Approximate values: calculated results with some random noise added.

Modelling substitutional Se on the N site at the Al₀.₂₅Ga₀.₇₅N/GaN(0001) interface (areal density 2.85 × 10¹⁴ cm⁻²) with approximate HSE, one finds that the energy of the N-site substitutional defect in the fourth atomic layer on the GaN side, relative to the primary interface site is 0.00 eV.
Approximate r²SCAN predicts the migration barrier in the (0 0 1) plane for diffusion of interstitial O in wurtzite gallium mononitride (q=0) to be 1.85 eV.
Estimated pair binding energy (neutral defects, positive if bound) for the H-vacancy pair (Hᵢ–V_Ge) in tetragonal germanium(IV) oxide (remark: the host may rearrange around v_Ge–H_i(0); v_Ge–H_i can rearrange into a lower defect; v_Ge(0) can rearrange into a lower defect; the host may rearrange around v_Ge(0); v_Ge can rearrange into a lower defect) (approximate HSE): about 3.99 eV.
Approximate r²SCAN minimum energy found with respect to the nearest pair for charge -1 and defect–defect distance 3.3 Å for C on N's site next to Ge on Si's site in β-Si3N4 (P63/m): about 0.50 eV.
When 1L GeSe on a TaN(110) electrode (remark: the sheet didn't stay whole) is treated with approximate r2SCAN+rVV10, the rigid work of separation is about 3.8 J/m^2.
Within approximate r²SCAN, the segregation energy per point defect for a Σ9(221) grain boundary in Cu with C at interstitial sites 1 and 3 and substitutional C at the loose site comes to about -0.91 eV.
With the approximate r²SCAN functional, the ε(3-/-) − E_v for the N-C pair (N_O–C_O) in α-quartz silicon(IV) oxide (P3₂21) (remark: C_O–N_O(-1) has rearranged away from the named sites; C_O–N_O(-1) may not be converged; C_O–N_O(-3) may not be converged) works out to 5.66 eV.
